Estimates for ideal, clean interfaces

When Fd-3m LaNi2(100) on Fm-3m Cs2SnCl6(100) is calculated with ML-estimated r2SCAN+rVV10 (remark: this method failed a lab check: work of separation), the W_sep is 1.9 J/m2.
When Pm-3m VTc(100) on I41/a ZrGeO4(001) is calculated with ML-estimated r2SCAN+rVV10 (remark: this method failed a lab check: work of separation), the W_sep is 2.86 J/m2.